* Ba2Cu2Pd3 (space group No. 12): ML-r2SCAN meta-GGA plasma energy ħω_p 3.05 eV
* SrCoO2(130) surface (space group No. 31): ML-r2SCAN meta-GGA E_surf 0.79 J/m²
* KCl(100)/AgAlS2(101) interface: ML-r2SCAN+rVV10 (remark: this method failed a lab check) ideal work of separation (W_sep) 0.37 J/m²
* Al7Ag4B3O17 (space group No. 143): ML-r2SCAN and HSE06 electronic contribution to the dielectric constant 3.19
* Sc6Ti7O12 (space group No. 148): ML-r2SCAN meta-GGA modulus of elasticity in shear 105 GPa
* YLi3Al4O12 (space group No. 164), temperature: 300 K: ML-r2SCAN+U κ_lat without phonon-isotope scattering 8.5 W/m-K
* CaSrAuAs (space group F-43m): ML-r2SCAN+rVV10 mh* 0.147 mₑ
* amorphous Al48Cu29Ca23 oxide: ML-r2SCAN+rVV10 (remark: a learned potential made the glass) density (d) 3.56 g/cm3
* CuSb31O48 (space group No. 1): ML-r2SCAN meta-GGA isotopically pure average lattice thermal conductivity at 300 K (r2SCAN, BTE) 0.96 W/m-K
* Fe5B2Ge (space group No. 140): ML-r2SCAN meta-GGA (remark: without LO-TO splitting) highest phonon wavenumber at q = 0 (without LO–TO splitting) 627 cm⁻¹
* CsNbB2O6 (space group Pmn21): ML-r2SCAN meta-GGA static k value 11.4
* SrRh2B2 (space group I4/mmm), (101) surface: ML-r2SCAN meta-GGA work function 4.04 eV
* a-Sn0.46Si0.27Zn0.27Ox: ML-r2SCAN+rVV10 (remark: a learned potential made the glass) density (d) 5.16 g/cm3
* a-Si0.73Zn0.27Ox: ML-r2SCAN meta-GGA (remark: a learned potential made the glass) low-frequency dielectric constant 5.34
* KMgAsO4·H2O(010) surface (space group No. 31): ML-r2SCAN+rVV10 ionization potential 5.18 eV
* Al5Zn2RuPt (space group P3m1): ML-r2SCAN meta-GGA plasma energy ħω_p 4.92 eV
* SrAl2Si2 (space group No. 139): ML-r2SCAN meta-GGA plasma energy ħω_p 3.65 eV
* Mg3SiP2Se2 (space group No. 62): ML-r2SCAN+rVV10 estimated band gap 2.05 eV
* Ba3Ni4Cu2P6 (space group No. 71): ML-r2SCAN meta-GGA plasma energy ħω_p 3.55 eV
* Sr2In2O5 (space group No. 62): ML-r2SCAN meta-GGA modulus of elasticity in shear 44.0 GPa
* MnPd7As2 (space group I4/mmm): ML-DFT (PBEsol) estimated band gap 0.00 eV
* RbMg6(BF4)F12 (space group No. 12): ML-r2SCAN meta-GGA bulk modulus K 42.7 GPa
* β-Al0.75Ga1.25O3/β-Al1.25In0.75O3 on β-Lu2O3(001): an ML model of a dielectric-dependent hybrid with spin–orbit coupling (remark: this method failed a lab check) CBO (second layer − the first layer) -0.06 eV
* a-Ge0.5Si0.41Ba0.09Ox: ML-r2SCAN meta-GGA (remark: a learned potential made the glass) low-frequency dielectric constant 6.05
* P4/nmm LaCuOS(101) on P-3m1 CaMg2N2(0001): ML-r2SCAN+rVV10 (remark: this method failed a lab check) ideal work of separation (W_sep) 1.07 J/m²
* SrY2Hf3O10 (space group P-1), Pb on Y's site: ML-HSE06 hybrid DFT (remark: further charges may be stable) (0/1−) thermodynamic transition level above the valence band edge 1.84 eV
* La2CoRuO8 (space group No. 2): ML-r2SCAN+U mh* 4.3 mₑ
* Na2ZnB6 (space group No. 123): ML-r2SCAN meta-GGA bulk modulus K 78 GPa
* a-Si0.62Ge0.29Sb0.09: ML-r2SCAN+rVV10 (remark: a learned potential made the glass) Young's modulus E 89 GPa
* amorphous Hf71Si12Ti9Al8 oxide: ML-r2SCAN+rVV10 (remark: a learned potential made the glass) density (d) 7.74 g/cm3
* Hf4SN3(110) surface (space group No. 221): ML-r2SCAN meta-GGA work function 2.73 eV
* MgSc2O4 (space group No. 74), temperature: 300 K: ML-r2SCAN meta-GGA κ_lat without phonon-isotope scattering 21.4 W/m-K